Surrogate-model predictions

P213 PdGa(100) on P3121 AlAsO4(01-12) was studied in estimated r²SCAN+rVV10 (remark: this method failed a lab check: work of separation), where its separation work equals 1.3 J m⁻².
Pm-3m TbZn(100) on Cmc21 Cs2Se3(010) was studied in estimated r²SCAN+rVV10 (remark: this method failed a lab check: work of separation), where its separation work equals 1.77 J m⁻².
Within estimated r²SCAN+rVV10, P63/mmc ZrNi3(0001) on Fm-3m PtIn2(111) is found to have a separation work of 2.47 J m⁻².
a film of orthorhombic Ta5B6 (010) on cubic FeRh (110) was studied in estimated r²SCAN+rVV10, where its separation work equals 5.12 J m⁻².
Within estimated r²SCAN+rVV10, R-3 Pd20Te7(11-20) on Fm-3m PbTe(110) (remark: this method failed a lab check: work of separation) is found to have a separation work of 1.17 J m⁻².
a film of hexagonal VP (10-10) on trigonal Ta2C (01-11) was studied in estimated r²SCAN+rVV10, where its separation work equals 2.91 J m⁻².
Within estimated r²SCAN+rVV10, VN (001) covered by Ce (001) (remark: this method has passed no lab check, and failed one on pairs that react) is found to have an ideal work of separation (W_sep) of 2.51 J m⁻².
a film of tetragonal Si3Ge (210) [diamond structure (310)] on rhombohedral KErS2 (10-14) was studied in estimated r²SCAN+rVV10, where its separation work equals 0.82 J m⁻².
a film of hexagonal Tb (10-11) on hexagonal Zr (10-10) was studied in estimated r²SCAN+rVV10, where its separation work equals 2.59 J m⁻².
Within estimated r²SCAN+rVV10, a film of tetragonal SrGa4 (101) on orthorhombic GaO2H (100) (remark: this method failed a lab check: work of separation) is found to have a separation work of 0.82 J m⁻².
a film of tetragonal BaMoO4 (101) on TiO2 (101) [I41/amd] was studied in estimated r²SCAN+rVV10, where its separation work equals 0.9 J m⁻².
a film of cubic SrS (100) on rhombohedral CdCN2 (11-20) was studied in estimated r²SCAN+rVV10, where its separation work equals 0.64 J m⁻².
a film of cubic NbN (100) on rhombohedral SnSb2Te4 (0001) was studied in estimated r²SCAN+rVV10 (remark: this method failed a lab check: work of separation), where its separation work equals 0.81 J m⁻².
Within estimated r²SCAN+rVV10, a film of cubic Cs (110) on orthorhombic Ti3B4 (001) is found to have a separation work of 0.37 J m⁻².
Os(0001) on Cu2O(111) (cuprite structure) was studied in estimated r²SCAN+rVV10 (remark: this method failed a lab check: a work of adhesion's change between two substrates), where its ideal work of separation (W_sep) equals 2.73 J m⁻².
a film of cubic DyH2 (110) on cubic KF (100) was studied in estimated r²SCAN+rVV10 (remark: this method failed a lab check: work of separation), where its separation work equals 0.36 J m⁻².